# Approximate values from a learned model for known or invented materials

## CaY2Ho2Au (P63/mmc)
ML-r²SCAN results
B/G: 1.74

## MgCr2O7 (magnesium bichromate) (R-3m)
ML-r²SCAN results
B/G: 1.68

## Mn8Nb2Co2Si5Pt12 (F-43m)
ML-r²SCAN results
B/G: 3.14

## Os2ZnIn (P4/mmm)
ML-r²SCAN results
B/G: 2.57

## RbRhS2 (P63/mmc)
ML-r2SCAN+rVV10 results
B/G: 1.85

## Sb2TeS2 (R-3m)
ML-r2SCAN+rVV10 results
B/G: 1.70

## Ni25OsI2O34 (P-1)
ML-r2SCAN+U results
B/G: 2.27

## Ti3Zn2Pt (R3c)
ML-r²SCAN results
B/G: 2.59

## PrZrAu2 (Fm-3m)
ML-r²SCAN results
B/G: 5.59

## SbS (C2)
ML-r2SCAN+rVV10 results
B/G: 2.20

## Ta3Ti3Mo (Pmc21)
ML-r²SCAN results
B/G: 3.10

## CaY5Au4 (P4/mmm)
ML-r²SCAN results
B/G: 2.20

## Ba2SrAu2 (P4/mbm)
ML-r²SCAN results
B/G: 2.53

## NbZn5Cu5SbF8 (P4/mmm)
ML-r²SCAN results
B/G: 3.94

## Ca2MnP4RuO16 (Fmmm)
ML-r²SCAN results
B/G: 1.91

## BaIn2As2 (Ibam)
ML-r2SCAN+rVV10 results
B/G: 1.92

## BPt5Zn4 (P4/mmm)
ML-r²SCAN results
B/G: 2.90

## Sc5Co2Pt (P-1)
ML-r²SCAN results
B/G: 3.09

## La7Mg2OsO5 (Immm)
ML-r²SCAN results
B/G: 2.05

## CuRu(SO4)2 (P-1)
ML-r²SCAN results
B/G: 1.73

## Sc10TiIn4Cu8 (Imma)
ML-r²SCAN results
B/G: 1.98

## Mg2NbV7Au2C4 (P1)
ML-r²SCAN results
B/G: 1.85

## Hf2TiC3 (P-3m1)
ML-r²SCAN results
B/G: 1.30

## ordered YIn0.5Ga0.5 (Amm2)
ML-r²SCAN results
B/G: 1.62